| Compound | Symmetry | System | Theory | Result |
|---|---|---|---|---|
| rhombohedral YBiS₃(112̄0) surface | R3c | - | an ML model of the study of adsorption in HSE06+D4 (starting from r²SCAN's structures) | ΔE_ads(H₂O) at the HSE06-D4 level -1.18 eV |
| TmHf3Co6Si5 | P-6m2 | (30-31) surface | ML-r2SCAN | r2SCAN-calculated hydrogen adsorption energy ΔE_H -1.10 eV |